Estimates, from a fitted model

ML-estimated bandgap [electron-volts]:
lutetium indium oxide Lu₀.₀₄In₁.₉₆O₃, 3.4
ZnV₄Sr₂Rb₂O₁₄, 2.9
samarium titanium zinc oxide Sm₂TiZnO₆, 3.5
rubidium nitride Rb₃N, 1.1
SnSi0.08Ge0.92S3, 2.3
NaV₀.₁Sb₀.₉Te₂, 0.59
orthorhombic N₀.₀₄C₅.₉₆H₆ (Pbca), 4.4
europium zinc bismuth selenide EuZnBiSe₄, 1.2
barium mercury sulfide Ba₂HgS₃, 2.4
ZrHg₃O₀.₀₈S₁.₉₂Cl₆, 3.0
silver bismuth oxide AgBiO₂, 2.1
MgYPS, 2.4
Dy₂Te₃.₇₅Ir₀.₂₅O₁₁, 2.4
Sn₆Na₂RbSbAs₄, 0.50
tin nickel oxide Sn₀.₆₁Ni₀.₃₉O₂, 1.9
zinc platinum selenide ZnPt₂Se₃, 0.9